{"formula": "Sr0.5Pb0.5Zr0.75Ti0.25O3/SrSnO3 on SrZrO3(001)", "xc": "an ML model of a dielectric-dependent hybrid with spin–orbit coupling", "remark": "this method failed a lab check", "conduction band step from Sr0.5Pb0.5Zr0.75Ti0.25O3 to SrSnO3 [eV]": -0.84}
{"formula": "LaYO3–KTaO3 heterointerface, strained to PbHfO3 (001)", "xc": "an ML model of a dielectric-dependent hybrid with spin–orbit coupling", "remark": "this method failed a lab check", "conduction band step from LaYO3 to KTaO3 [eV]": -3.12}
{"formula": "YAl0.5Sc0.5O3/SrGeO3 on RbSbO3(001)", "xc": "an ML model of a dielectric-dependent hybrid with spin–orbit coupling", "remark": "this method failed a lab check", "conduction band step from YAl0.5Sc0.5O3 to SrGeO3 [eV]": -3.95}
{"formula": "β-Al1.5In0.5O3–β-Al0.75Ga1.25O3 heterointerface, strained to β-Al0.25In0.25Ga1.5O3 (010)", "xc": "an ML model of a dielectric-dependent hybrid with spin–orbit coupling", "remark": "this method failed a lab check", "conduction band step from β-Al1.5In0.5O3 to β-Al0.75Ga1.25O3 [eV]": -0.08}
{"formula": "β-Al0.75In0.25GaO3–β-Al1.5Ga0.5O3 heterointerface, strained to β-Ga2O3 (010)", "xc": "an ML model of a dielectric-dependent hybrid with spin–orbit coupling", "remark": "this method failed a lab check", "conduction band step from β-Al0.75In0.25GaO3 to β-Al1.5Ga0.5O3 [eV]": 0.95}
{"formula": "β-In0.25Ga1.75O3–β-Al1.5In0.5O3 heterointerface, strained to β-Al1.25Ga0.75O3 (001)", "xc": "an ML model of a dielectric-dependent hybrid with spin–orbit coupling", "remark": "this method failed a lab check", "conduction band step from β-In0.25Ga1.75O3 to β-Al1.5In0.5O3 [eV]": 0.99}
{"formula": "β-Al0.75Ga1.25O3–β-Al0.75In0.25GaO3 heterointerface, strained to β-AlIn0.5Ga0.5O3 (001)", "xc": "an ML model of a dielectric-dependent hybrid with spin–orbit coupling", "remark": "this method failed a lab check", "conduction band step from β-Al0.75Ga1.25O3 to β-Al0.75In0.25GaO3 [eV]": -0.16}
{"formula": "β-Al0.25In0.25Ga1.5O3–β-AlGaO3 heterointerface, strained to β-AlGaO3 (010)", "xc": "an ML model of a dielectric-dependent hybrid with spin–orbit coupling", "remark": "this method failed a lab check", "conduction band step from β-Al0.25In0.25Ga1.5O3 to β-AlGaO3 [eV]": 1.22}
{"formula": "BiGaO3–CaZr0.5Ti0.5O3 heterointerface, strained to LaAlO3 (001)", "xc": "an ML model of a dielectric-dependent hybrid with spin–orbit coupling", "remark": "this method failed a lab check", "conduction band step from BiGaO3 to CaZr0.5Ti0.5O3 [eV]": 0.26}
{"formula": "Ba0.5Sr0.5HfO3–BaSn0.25Ti0.75O3 heterointerface, strained to NdScO3 (001)", "xc": "an ML model of a dielectric-dependent hybrid with spin–orbit coupling", "remark": "this method failed a lab check", "conduction band step from Ba0.5Sr0.5HfO3 to BaSn0.25Ti0.75O3 [eV]": -2.02}
{"formula": "PbSn0.5Ti0.5O3–KTaO3 heterointerface, strained to CaSnO3 (001)", "xc": "an ML model of a dielectric-dependent hybrid with spin–orbit coupling", "remark": "this method failed a lab check", "conduction band step from PbSn0.5Ti0.5O3 to KTaO3 [eV]": -0.29}
{"formula": "KNbO3–PbZrO3 heterointerface, strained to PbTiO3 (001)", "xc": "an ML model of a dielectric-dependent hybrid with spin–orbit coupling", "remark": "this method failed a lab check", "conduction band step from KNbO3 to PbZrO3 [eV]": 1.25}
{"formula": "β-AlGaO3/β-Al1.5In0.5O3 on β-AlIn0.5Ga0.5O3(010)", "xc": "an ML model of a dielectric-dependent hybrid with spin–orbit coupling", "remark": "this method failed a lab check", "conduction band step from β-AlGaO3 to β-Al1.5In0.5O3 [eV]": -0.22}
{"formula": "SrZr0.25Sn0.75O3/NaSbO3 on NdScO3(001)", "xc": "an ML model of a dielectric-dependent hybrid with spin–orbit coupling", "remark": "this method failed a lab check", "conduction band step from SrZr0.25Sn0.75O3 to NaSbO3 [eV]": -2.66}
{"formula": "PbHf0.75Sn0.25O3–BiYO3 heterointerface, strained to Ba0.5Ca0.5Hf0.25Sn0.75O3 (001)", "xc": "an ML model of a dielectric-dependent hybrid with spin–orbit coupling", "remark": "this method failed a lab check", "conduction band step from PbHf0.75Sn0.25O3 to BiYO3 [eV]": 0.84}
{"formula": "BaSn0.25Ti0.75O3/PbSnO3 on NaNbO3(001)", "xc": "an ML model of a dielectric-dependent hybrid with spin–orbit coupling", "remark": "this method failed a lab check", "conduction band step from BaSn0.25Ti0.75O3 to PbSnO3 [eV]": 0.23}
{"formula": "LaAlO3/NaNbO3 on LaAlO3(001)", "xc": "an ML model of a dielectric-dependent hybrid with spin–orbit coupling", "remark": "this method failed a lab check", "conduction band step from LaAlO3 to NaNbO3 [eV]": -2.16}
{"formula": "PbHf0.75Ti0.25O3–KNbO3 heterointerface, strained to SrSnO3 (001)", "xc": "an ML model of a dielectric-dependent hybrid with spin–orbit coupling", "remark": "this method failed a lab check", "conduction band step from PbHf0.75Ti0.25O3 to KNbO3 [eV]": -1.12}
{"formula": "β-Al0.5In0.25Ga1.25O3–β-Al1.25Ga0.75O3 heterointerface, strained to β-Al0.75In0.25GaO3 (−201)", "xc": "an ML model of a dielectric-dependent hybrid with spin–orbit coupling", "remark": "this method failed a lab check", "conduction band step from β-Al0.5In0.25Ga1.25O3 to β-Al1.25Ga0.75O3 [eV]": 0.72}
{"formula": "β-Al0.75Ga1.25O3/β-Al0.75In0.5Ga0.75O3 on β-Al0.25In0.25Ga1.5O3(010)", "xc": "an ML model of a dielectric-dependent hybrid with spin–orbit coupling", "remark": "this method failed a lab check", "conduction band step from β-Al0.75Ga1.25O3 to β-Al0.75In0.5Ga0.75O3 [eV]": -0.74}
{"formula": "Ca0.5Pb0.5Zr0.5Hf0.5O3/SrSnO3 on SrHfO3(001)", "xc": "an ML model of a dielectric-dependent hybrid with spin–orbit coupling", "remark": "this method failed a lab check", "conduction band step from Ca0.5Pb0.5Zr0.5Hf0.5O3 to SrSnO3 [eV]": -1.98}
{"formula": "β-AlGaO3–β-Al0.75Ga1.25O3 heterointerface, strained to β-AlIn0.25Ga0.75O3 (−201)", "xc": "an ML model of a dielectric-dependent hybrid with spin–orbit coupling", "remark": "this method failed a lab check", "conduction band step from β-AlGaO3 to β-Al0.75Ga1.25O3 [eV]": -0.25}
{"formula": "PbHfO3–Na0.5Ag0.5TaO3 heterointerface, strained to BaTiO3 (001)", "xc": "an ML model of a dielectric-dependent hybrid with spin–orbit coupling", "remark": "this method failed a lab check", "conduction band step from PbHfO3 to Na0.5Ag0.5TaO3 [eV]": 0.11}
{"formula": "SrSn0.25Ti0.75O3–PbSn0.25Ti0.75O3 heterointerface, strained to Sr0.5Ca0.5SnO3 (001)", "xc": "an ML model of a dielectric-dependent hybrid with spin–orbit coupling", "remark": "this method failed a lab check", "conduction band step from SrSn0.25Ti0.75O3 to PbSn0.25Ti0.75O3 [eV]": -0.19}